Ba0.5Sr0.5TiO3/NaSbO3 interface grown on SrTiO3(001) by an ML model of a dielectric-dependent hybrid + SOC (remark: this method failed a lab check) -> valence band lineup (first layer measured from the second layer) 1.12 eV
La2RhCN2 (Immm) by ML-r2SCAN+rVV10 -> elastic shear modulus 64 GPa
trigonal BiB2O4F (P32, #145), beryllium replacing boron (Be_{B}) by ML-r2SCAN with HSE06 band edges (remark: further charges may be stable) -> transition level ε(0/-) measured from the VBM 1.19 eV
Pbcn Mo2C(101) on Fd-3m Si(110) by ML-r2SCAN+rVV10 (remark: this method failed a lab check) -> work of separation 3.61 J m⁻²